Estimated by a model fitted to DFT

Q: What does ML-estimated HSE06 give for Pt on Si's site next to interstitial Si in diamond cubic Si (space group Fd-3m) (remark: shallow levels aren't counted)?
A: The (2+/1+) charge transition level above the VBM is 0.23 eV.

Q: What does surrogate HSE06 give for the F_C–K_i center in 4H-silicon carbide (remark: shallow levels aren't counted)?
A: The (4+/3+) charge transition level above the VBM is 0.36 eV.